Pt(001) on top of Al-terminated LiAlO2(101) | ML-r2SCAN+rVV10 (remark: this method failed a lab check) | ideal work of separation 1.6 J/m2